Machine-learning estimates, not calculations

According to surrogate r²SCAN+rVV10, the tetragonal PrOBr (001)/half-Heusler YNiSb (100) interface has a work of interfacial separation of 0.51 J m-2.
At the surrogate r²SCAN+rVV10 level, I4/mcm CuAl2(110) on P-3m1 Sc2C(0001) shows a work of interfacial separation of 2.74 J m-2.
According to surrogate r²SCAN+rVV10, Pm-3m YAg(111) on Fm-3m ScS(100) has a work of interfacial separation of 1.17 J m-2.
At the surrogate r²SCAN+rVV10 level, the hexagonal MoP (10-11)/orthorhombic PdSi (011) interface shows a work of interfacial separation of 2.8 J m-2.
According to surrogate r²SCAN+rVV10, the cubic FeCo (110)/trigonal MgBe₂N₂ (0001) interface (remark: this method failed a lab check: work of separation) has a work of interfacial separation of 1.34 J m-2.
At the surrogate r²SCAN+rVV10 level, the tetragonal MnGa (001)/orthorhombic Si₂N₂O (100) interface (remark: this method failed a lab check: work of separation) shows a work of interfacial separation of 2.68 J m-2.
According to surrogate r²SCAN+rVV10, the hexagonal AuSn (10-11)/rhombohedral RbTbSe₂ (11-20) interface (remark: this method failed a lab check: work of separation) has a work of interfacial separation of 0.94 J m-2.
According to surrogate r²SCAN+rVV10, the hexagonal Nd (0001)/cubic NaF (100) interface (remark: this method failed a lab check: work of separation) has a work of interfacial separation of 0.48 J m-2.
According to surrogate r²SCAN+rVV10, the orthorhombic MoP₂ (010)/hexagonal AlN (11-20) interface (remark: this method failed a lab check: work of separation) has a work of interfacial separation of 1.19 J m-2.
At the surrogate r²SCAN+rVV10 level, the tetragonal WSi₂ (001)/polar orthorhombic ZrO₂ (100) interface (remark: this method failed a lab check: work of separation) shows a work of interfacial separation of 1.9 J m-2.
According to surrogate r²SCAN+rVV10, the hexagonal Co (10-11)/trirutile-type MgTa₂O₆ (100) interface (remark: this method failed a lab check: work of separation) has a work of interfacial separation of 1.28 J m-2.
According to surrogate r²SCAN+rVV10, R-3m Sb(01-15) on Pbcn W2C(010) has a work of interfacial separation of 2.53 J m-2.
At the surrogate r²SCAN+rVV10 level, Ce (001) on ZrSi (111) (FeB structure) (remark: this method has passed no lab check, and failed one on pairs that react) shows a work of separation (WoS) of 2.66 J m-2.
According to surrogate r²SCAN+rVV10, the orthorhombic PtSi (100)/A15 W (111) interface has a work of interfacial separation of 5.39 J m-2.
At the surrogate r²SCAN+rVV10 level, the cubic YZn (110)/tetragonal Nd₂O₂Te (103) interface (remark: this method failed a lab check: work of separation) shows a work of interfacial separation of 1.26 J m-2.
At the surrogate r²SCAN+rVV10 level, Au (111) on ZrC (110) (rock salt structure) (remark: this method has passed no lab check, and failed one on pairs that react) shows a work of separation (WoS) of 2.97 J m-2.
At the surrogate r²SCAN+rVV10 level, TiN(001) on Si-ended Mo3Si(110) (A15 structure) (remark: this method has passed no lab check, and failed one on pairs that react) shows a work of separation (WoS) of 1.75 J m-2.
At the surrogate r²SCAN+rVV10 level, the TiSi₂ (010) (Cmcm)/orthorhombic Ag₃PSe₄ (110) interface (remark: this method failed a lab check: work of separation) shows a work of interfacial separation of 1.7 J m-2.
According to surrogate r²SCAN+rVV10, the orthorhombic Ti₉Se₂ (010)/orthorhombic PtGe (011) interface has a work of interfacial separation of 2.11 J m-2.
At the surrogate r²SCAN+rVV10 level, the cubic ZrN (100)/orthorhombic PdGe (011) interface shows a work of interfacial separation of 1.8 J m-2.
According to surrogate r²SCAN+rVV10, the monoclinic Ba₂TiO₄ (001)/rhombohedral NaYS₂ (10-14) interface has a work of interfacial separation of 1.02 J m-2.
At the surrogate r²SCAN+rVV10 level, Fm-3m Ca(110) on Fm-3m Fe3Si(110) shows a work of interfacial separation of 1.92 J m-2.
At the surrogate r²SCAN+rVV10 level, Pnma TiSi(210) on P-6m2 WN(0001) shows a work of interfacial separation of 4.82 J m-2.
According to surrogate r²SCAN+rVV10, the cubic V₃Ge (100)/orthorhombic GeSe (100) interface (remark: this method failed a lab check: work of separation) has a work of interfacial separation of 2.08 J m-2.
According to surrogate r²SCAN+rVV10, Rh(111) on TaSi2(10−11) (C40 structure) (remark: this method has passed no lab check, and failed one on pairs that react) has a work of separation (WoS) of 4.75 J m-2.
At the surrogate r²SCAN+rVV10 level, Pb (111) on ZrO₂ (100) (polar orthorhombic hafnia structure) (remark: this method failed a lab check: a work of adhesion's change between two substrates) shows a work of separation (WoS) of 0.45 J m-2.
According to surrogate r²SCAN+rVV10, the hexagonal Zr₅Si₃ (0001)/cubic VH₂ (111) interface has a work of interfacial separation of 2.6 J m-2.
At the surrogate r²SCAN+rVV10 level, the hexagonal CaAgAs (10-10)/tetragonal BaS₃ (100) interface shows a work of interfacial separation of 1.49 J m-2.
At the surrogate r²SCAN+rVV10 level, the tetragonal Ta₂Se (001)/hexagonal Ti (0001) interface shows a work of interfacial separation of 2.05 J m-2.
At the surrogate r²SCAN+rVV10 level, the orthorhombic perovskite YScO₃ (001)/orthorhombic SrSnO₃ (001) interface shows a work of interfacial separation of 3.33 J m-2.
According to surrogate r²SCAN+rVV10, the rhombohedral TlBiTe₂ (0001)/orthorhombic GeSe (100) interface has a work of interfacial separation of 0.34 J m-2.
At the surrogate r²SCAN+rVV10 level, the hexagonal Nb₂AlC (0001)/cubic Ir (100) interface shows a work of interfacial separation of 7.07 J m-2.